These calculated values have been blurred a little, so none is exact

When Ge migration by the vacancy mechanism in Ga2O3 [C2/m] (β-phase, on Ga's site, paired with a vacancy of Ga, charge -2) is calculated with approximate DFT (r2SCAN), the migration barrier (along [0 1 0]) is 2.72 eV.